Machine-learning estimates, not calculations

With ML-estimated HSE, we obtain for a defect pair of Ca at the Sn position and La at the Sn position in tetragonal rutile SnO2 (remark: shallow levels aren't counted) a (1+/0) CTL above the VBM of 0.61 eV. With estimated HSE, we obtain for a defect pair of Mn at the Al position and interstitial N in Al1 N1 (remark: shallow levels aren't counted) a (2+/1+) CTL above the VBM of 0.57 eV. Calculations on a defect pair of Ag at the Ga position and P at the N position in Ga1 N1 with estimated HSE (remark: shallow levels aren't counted) yield a (1-/2-) CTL above the VBM of 2.1 eV. With estimated HSE, we obtain for a defect pair of Mg at the Zr position and Si at the Zr position in Hf1 O4 Zr1 (space group Pc, monoclinic) (an ordered alloy) (remark: shallow levels aren't counted) a (0/2-) CTL above the VBM of 1.55 eV. Calculations on Na on Sr's site next to Sn on Ti's site in tetragonal SrTiO3 (space group I4/mcm) with surrogate HSE (remark: shallow levels aren't counted) yield a (0/1-) CTL above the VBM of 0.48 eV. Calculations on a defect pair of C at the Hf position and Li in an interstitial position in monoclinic HfO2 (space group P21/c, monoclinic) with ML-predicted HSE (remark: shallow levels aren't counted) yield a (4+/3+) CTL above the VBM of 0.07 eV. Calculations on Cl on O's site next to a vacancy of Be in wurtzite BeO (space group P63mc) with surrogate HSE (remark: shallow levels aren't counted) yield a (0/1-) CTL above the VBM of 2.29 eV. With ML-HSE, we obtain for a defect pair of Sn at the Ge position and Cu in an interstitial position in rutile GeO2 (space group P42/mnm, tetragonal) (remark: shallow levels aren't counted) a (1+/0) CTL above the VBM of 3.66 eV.